Br3FSi(100) surface [Pnma, orthorhombic]; ML-r2SCAN+rVV10; VBM depth below vacuum: 7.55 eV